Predictions of a model fitted to DFT for real and hypothetical materials (not first-principles results).

[ML-DFT (r2SCAN)] Mo, single magnesium impurity atom: solution energy relative to the elemental solute = 0.80 eV
[ML-r2SCAN, quasi-harmonic to first order] orthorhombic BaSmIn₃O₇ (Cmm2): average linear CTE at room temperature (r2SCAN) = 8.1 ppm/K
[ML-r2SCAN+rVV10] P6₃/mmc MgMoN₂ (10-12) with a Cmcm SnSe (010) overlayer (remark: this method failed a lab check): work of separation (WoS) = 1.12 J m⁻²
[ML-DFT (r2SCAN)] LiBe4P3 (Cm), (111) surface: surface energy γ = 0.56 J m⁻²
[ML-HSE06 + spin-orbit coupling] Al0.3125Ga0.6875As0.4375P0.5625/In0.375Ga0.625As on Ge(110) (remark: this method failed a lab check): Ev(Al₀.₃₁₂₅Ga₀.₆₈₇₅As₀.₄₃₇₅P₀.₅₆₂₅) - Ev(In₀.₃₇₅Ga₀.₆₂₅As) = -0.56 eV
[ML-r2SCAN with HSE06 band edges] V₃Ge/GaSb (001) contact (remark: this method failed a lab check): n-type SBH = 0.50 eV
[ML-r2SCAN with HSE06 band edges] hexagonal CuAlO₂ (P6₃/mmc), Cr replacing Cu, growth conditions giving the lowest defect formation energy (remark: further charges may be stable): formation energy for EF in the middle of the band gap = 3.54 eV
[ML-r2SCAN+rVV10] monoclinic HgLiGa₂Te₂Se₂ (C2): formation enthalpy = -0.59 eV/atom
[ML-r2SCAN with HSE06 band edges] monoclinic ZnAs₂, N replacing As, growth conditions giving the lowest defect formation energy (remark: further charges may be stable): formation energy for EF in the middle of the band gap = 2.05 eV
[ML-r2SCAN+U] Ba7ZnFe8As16O44 (P21/c), (010) surface, from the bulk band edges: ionization potential (IP) = 5.28 eV
[ML-r2SCAN+rVV10] rhombohedral K₃VTe₃Se (R3m): shear modulus μ = 6.3 GPa
[ML-r2SCAN+rVV10] hexagonal FrRbCdSiSe₄ (P-6m2): B0 = 23.2 GPa
[ML-r2SCAN+rVV10] orthorhombic K₂MgAu₂ (Immm): estimated band gap = 0.00 eV
[ML-r2SCAN, quasi-harmonic to first order] orthorhombic Sr₂Y₃ScO₈ (Pnma): average linear CTE at room temperature (r2SCAN) = 9.7 ppm/K
[ML-DFT (r2SCAN)] TiN/3C-SiC (001) contact: interfacial energy = 2.02 J m⁻²
[ML-r2SCAN+rVV10 with HSE06 band edges] BiIn2GaS6 (P21/m), Sn on In's site, in the growth that favours it most (remark: further charges may be stable): formation energy for EF in the middle of the band gap = 0.05 eV
[ML-DFT (r2SCAN)] Nb3Ta on amorphous SiO2 (remark: a learned potential made the glass): work per unit area to separate the interface without relaxation = 2.42 J m⁻²
[ML-r2SCAN+D3] glassy Se₆₁Si₃₉ (remark: a learned potential made the glass): formation energy = -0.36 eV/atom
[ML-hybrid DFT (HSE06)] orthorhombic Ge₂PtO₄ (Cmce): estimated band gap = 1.00 eV
[ML-r2SCAN+rVV10] orthorhombic MgP₂ (Pna2₁) (remark: without LO-TO splitting): highest phonon wavenumber at q = 0 (without LO–TO splitting) = 467 cm⁻¹
[ML-DFT (r2SCAN)] trigonal Na₃LaP₂ (P-3m1): conduction-band effective mass = 0.58 m0
[ML-HSE06 + spin-orbit coupling] Hg₀.₀₆₂₅Zn₀.₉₃₇₅S₀.₆₈₇₅Te₀.₃₁₂₅/Ge heterojunction (substrate: GaAs(001)) (remark: this method failed a lab check): Ec(Ge) - Ec(Hg₀.₀₆₂₅Zn₀.₉₃₇₅S₀.₆₈₇₅Te₀.₃₁₂₅) = -0.07 eV
[ML-DFT (r2SCAN)] monoclinic CsHgO (C2/m), (100) surface plane: ionization potential (IP) = 3.24 eV
[ML-DFT (r2SCAN)] orthorhombic Ba₂YF₈ (Immm): formation enthalpy = -3.82 eV/atom